La14ScMg (P4/mmm) was studied in ML-r2SCAN, where its elastic shear modulus equals 15.2 GPa.
Zn₂IrZr₃ (P-3m1) was studied in ML-r2SCAN, where its elastic shear modulus equals 37.8 GPa.
Ti2V5O16 (P-1) was studied in ML-r²SCAN+U, where its elastic shear modulus equals 40.4 GPa.
Within ML-r²SCAN+U, MnLiKAs₂O₆ (P2₁) is found to have an elastic shear modulus of 17.4 GPa.
Au₄Al₄Ti₃Zr₃ (I4₁/amd) was studied in ML-r2SCAN, where its elastic shear modulus equals 68 GPa.
Within ML-r2SCAN, Ba(ClO₄)₂·3H₂O (P6₃/m) is found to have an elastic shear modulus of 10.6 GPa.
Zr3PtCu2Te3 (P-62m) was studied in ML-r2SCAN, where its elastic shear modulus equals 38.6 GPa.
alpha-anhydrous magnesium sulfate was studied in ML-r2SCAN, where its elastic shear modulus equals 54 GPa.
Within ML-r2SCAN, Bi₂Pd₄Zr (I4/mmm) is found to have an elastic shear modulus of 25.7 GPa.
C10Ag2N4O8Pb3 (C2/c) was studied in ML-r²SCAN+rVV10, where its elastic shear modulus equals 12.3 GPa.
Within ML-r2SCAN, Be₄B₄N₂O₇ (Pnma) is found to have an elastic shear modulus of 151 GPa.
Within ML-r2SCAN, Al4Ga6Sb5As5 (I-42d) is found to have an elastic shear modulus of 39.6 GPa.
Within ML-r2SCAN, PtRu₂Ni₆V₄ (R3m) is found to have an elastic shear modulus of 105 GPa.
Zr₃HfScC₄Sb (P6₃mc) was studied in ML-r2SCAN, where its elastic shear modulus equals 112 GPa.
HgGaTlTe₄ (I-4) was studied in ML-r²SCAN+rVV10, where its elastic shear modulus equals 15.1 GPa.
AuLa₂Ge₂ (I4₁/amd) was studied in ML-r2SCAN, where its elastic shear modulus equals 33.9 GPa.